FrCsNp2Tl2Rh2O12 (C2) by ML-r2SCAN shifted to the HSE06 gap => ideal solar cell efficiency for a 0.5 μm thick absorber with direct absorption only 13.8 %